{"compound": "TiNbMnRu", "space_group": "P4mm, #99", "method": "ML-r2SCAN", "plasma energy ħω_p [eV]": 3.65}
{"compound": "Y₃ScC₂Se₂", "space_group": "C2/m, #12", "method": "ML-r2SCAN, quasi-harmonic to first order", "direction-averaged linear expansion coefficient α_L(300 K) computed with the r2SCAN functional [10⁻⁶/K]": 10.0}
{"compound": "antimony", "space_group": "R-3m, #166", "system": "single nickel impurity atom", "method": "ML-r2SCAN+rVV10", "enthalpy of dissolution of the solute from its elemental form [eV]": 0.98}
{"compound": "TaRh₃ contact on diamond(111)", "method": "ML-r2SCAN", "interface energy [J/m2]": 3.83}
{"compound": "HfGeO₄(112) covered by Ni(001)", "method": "ML-r2SCAN+rVV10 with HSE06 band edges", "Φ_Bn [eV]": 2.79}
{"compound": "Hg₂TiTeO₆", "space_group": "R3, #146", "system": "neutral oxygen vacancy, O-rich growth conditions", "method": "ML-HSE06", "defect formation enthalpy ΔH_f [eV]": 1.85}
{"compound": "Na₃Co(NO₂)₆", "space_group": "R-3, #148", "method": "ML-r2SCAN+U", "effective mass of electrons [mₑ]": 9.0}
{"compound": "Ba₅Cr₅O₁₄", "space_group": "C2/m, #12", "method": "ML-HSE06", "predicted band gap E_g [eV]": 1.68}
{"compound": "LiTaCoGa", "space_group": "R-3c, #167", "method": "ML-r2SCAN", "effective mass of electrons [mₑ]": 1.14}
{"compound": "YB₂ contact on Si(001), with interfacial Ge", "method": "ML-r2SCAN with HSE06 band edges", "remark": "this method failed a lab check", "Φ_Bn [eV]": 0.38}
{"compound": "Sc₂Hf₃Zr", "space_group": "C2/c, #15", "method": "ML-r2SCAN", "predicted band gap E_g [eV]": 0.00}
{"compound": "CoAu7Bi4O12", "space_group": "R-3", "method": "ML-r2SCAN", "predicted band gap E_g [eV]": 0.73}
{"compound": "ZnNi₃S₄(11-20)", "space_group": "P3m1, #156", "method": "ML-r2SCAN", "S adsorption energy (r2SCAN) [eV]": 0.00}
{"compound": "Sc₃Mg₃In₂", "space_group": "P-6m2, #187", "method": "ML-r2SCAN", "modulus of rigidity [GPa]": 33.1}
{"compound": "V₆Fe₈SnGeC", "space_group": "P2/m, #10", "method": "ML-r2SCAN", "modulus of rigidity [GPa]": 90}
{"compound": "Na₂MnCO₄", "space_group": "Pc, #7", "method": "ML-r2SCAN", "modulus of rigidity [GPa]": 18.2}
{"compound": "NiHfTe₂", "space_group": "Cmce, #64", "method": "ML-r2SCAN+rVV10", "predicted band gap E_g [eV]": 0.00}
{"compound": "amorphous In69As31 oxide", "method": "ML-r2SCAN+rVV10", "remark": "a learned potential made the glass", "elastic modulus (E) [GPa]": 92}
{"compound": "SrReO4", "space_group": "I41/a", "method": "ML-r2SCANh", "E_f [eV atom⁻¹]": -2.36}
{"compound": "MgAu₂HfO₄", "space_group": "P2₁/c, #14", "method": "ML-HSE06", "predicted band gap E_g [eV]": 2.41}
{"compound": "cubic SiGe(110) on cubic CsH(110), coincidence cell 2", "method": "ML-r2SCAN+rVV10 with HSE06 band edges", "VBM of SiGe relative to CsH [eV]": 1.78}
{"compound": "tetragonal PbClF(001) on cubic Ge(110)", "method": "ML-r2SCAN+rVV10 with HSE06 band edges", "VBM of PbClF relative to Ge [eV]": -3.38}
{"compound": "a-SiO₂/(Ca,Ti)O_x/a-HfO₂ (Ca:Ti = 75:25 in the interlayer)", "method": "ML-r2SCAN", "remark": "a learned potential made the glass; this method failed a lab check; the HfO2 is largely crystalline", "shift in threshold voltage [V]": -0.660}
{"compound": "Sc₂Pd₅Cu₅(011)", "space_group": "Cmmm, #65", "method": "ML-r2SCAN", "WF [eV]": 4.35}